Surrogate-model predictions

Formula	Functional	Remark	Work of separation [J/m²]
PdCoO$_{2}$(0001) (R-3m) with a NbRh$_{3}$(100) (Pm-3m) overlayer	ML-r²SCAN+rVV10	-	5.66
P4/mbm Ta3B2(100) on P-3m1 Ag2BaS2(0001)	ML-r²SCAN+rVV10	this method failed a lab check: work of separation	2.47
LaGaO$_{3}$(100) (Pnma) with a CoAl(110) (Pm-3m) overlayer	ML-r²SCAN+rVV10	this method failed a lab check: work of separation	1.49
ThN(100) (Fm-3m) with a LiGa(111) (Fd-3m) overlayer	ML-r²SCAN+rVV10	-	1.46